Machine-learning estimates for known or invented materials (not first-principles results)

We ran ML-r2SCAN meta-GGA on a neutral N vacancy defect in tetragonal ScCr4N5 in I4/m (μ_N at the N-rich limit) and found that its formation energy is 2.25 eV.
When monoclinic IrFeSrO6 in P21 is calculated with ML-r2SCAN meta-GGA, the ε_∞ (r2SCAN) is 9.9.